Properties predicted by machine learning for known or invented materials

When PtCoGe in Pnma, orthorhombic is calculated with ML-r2SCAN, the position of the lowest plasmon resonance is 19.6 eV. We ran ML-r2SCAN on LaPt4Sn12 in Im-3 and found that its position of the lowest plasmon resonance is 13.9 eV. When Mg$_{35}$Zr$_{7}$SiPt$_{9}$ in C2/m, monoclinic is calculated with ML-r2SCAN, the position of the lowest plasmon resonance is 12.9 eV. When ZnCu$_{6}$Sc$_{2}$ in P$\bar{3}$m1, trigonal is calculated with ML-r2SCAN, the position of the lowest plasmon resonance is 12.6 eV. When In$_{3}$PtLa$_{3}$Ge$_{2}$ in R3m, rhombohedral is calculated with ML-r2SCAN, the position of the lowest plasmon resonance is 12.9 eV. We ran ML-r2SCAN on Zn$_{5}$PtLa$_{2}$ in Cmcm, orthorhombic and found that its position of the lowest plasmon resonance is 12.4 eV. We ran ML-r2SCAN on Pd$_{9}$Ca$_{5}$Si$_{7}$ in P$\bar{6}$, hexagonal and found that its position of the lowest plasmon resonance is 14.3 eV. We ran ML-r²SCAN+rVV10 on Cu$_{2}$Sr$_{3}$Sb$_{4}$ in C2/m, monoclinic and found that its position of the lowest plasmon resonance is 12.7 eV. We ran ML-r2SCAN on NiRh3Sb8 in P2/m and found that its position of the lowest plasmon resonance is 17.4 eV. We ran ML-r2SCAN on InTiNi$_{2}$ in Pmmn, orthorhombic and found that its position of the lowest plasmon resonance is 13.9 eV. When MnAlCaZr$_{2}$ in P4/mmm, tetragonal is calculated with ML-r2SCAN, the position of the lowest plasmon resonance is 13.8 eV. We ran ML-r2SCAN on Y$_{2}$Si$_{4}$InGe$_{3}$ in P$\bar{4}$m2, tetragonal and found that its position of the lowest plasmon resonance is 15.6 eV. When ScSi$_{4}$N$_{6}$ in Cmcm, orthorhombic is calculated with ML-r2SCAN, the position of the lowest plasmon resonance is 2.3 eV. We ran ML-r2SCAN on TiMnAl in Imma and found that its position of the lowest plasmon resonance is 17.2 eV. When BiSc$_{4}$C$_{2}$Te in P$\bar{6}$m2, hexagonal is calculated with ML-r2SCAN, the position of the lowest plasmon resonance is 15.1 eV. We ran ML-r²SCAN+rVV10 on Y4SiBiSe2 in P2/m and found that its position of the lowest plasmon resonance is 3.4 eV. We ran ML-r2SCAN on Ti$_{8}$C$_{2}$N$_{3}$ in R$\bar{3}$m, rhombohedral and found that its position of the lowest plasmon resonance is 15.0 eV. When Ru$_{3}$ThS$_{3}$ in R3, rhombohedral is calculated with ML-r²SCAN+rVV10, the position of the lowest plasmon resonance is 20.2 eV. When Sc6P3O2S in C2/m is calculated with ML-r2SCAN, the position of the lowest plasmon resonance is 15.3 eV. We ran ML-r2SCAN on ClWC$_{2}$ in P6$_{3}$/mmc, hexagonal and found that its position of the lowest plasmon resonance is 4.7 eV. We ran ML-r2SCAN on NbIrFeV in F$\bar{4}$3m, cubic and found that its position of the lowest plasmon resonance is 14.4 eV. When Y6Mn2O3N in C2/m is calculated with ML-r2SCAN, the position of the lowest plasmon resonance is 12.6 eV. When Ni$_{2}$Ti$_{3}$Hf in I4mm, tetragonal is calculated with ML-r2SCAN, the position of the lowest plasmon resonance is 15.9 eV. We ran ML-r2SCAN on Sc4Ir2PtMg in R-3m and found that its position of the lowest plasmon resonance is 13.0 eV. When TiPtY in Pnma, orthorhombic is calculated with ML-r2SCAN, the position of the lowest plasmon resonance is 13.4 eV. We ran ML-r2SCAN on La$_{2}$ScAl$_{2}$Si$_{2}$Pt in Pmmm, orthorhombic and found that its position of the lowest plasmon resonance is 14.1 eV. We ran ML-r2SCAN on SnRhBa in P2$_{1}$/c, monoclinic and found that its position of the lowest plasmon resonance is 10.6 eV. We ran ML-r2SCAN on Sc$_{5}$GePt$_{4}$ in P4/mmm, tetragonal and found that its position of the lowest plasmon resonance is 12.6 eV. When Ag$_{5}$Pt$_{12}$Sm$_{2}$ in R$\bar{3}$m, rhombohedral is calculated with ML-r2SCAN, the position of the lowest plasmon resonance is 17.1 eV. We ran ML-r2SCAN on Nb12Zn20NiMo4O3 in Pm and found that its position of the lowest plasmon resonance is 17.2 eV. We ran ML-r2SCAN on SnPt$_{3}$ in Imm2, orthorhombic and found that its position of the lowest plasmon resonance is 19.9 eV. We ran ML-r2SCAN on Pt$_{6}$Mo$_{2}$V$_{3}$Ti$_{6}$La$_{6}$ in P$\bar{1}$, triclinic and found that its position of the lowest plasmon resonance is 12.0 eV.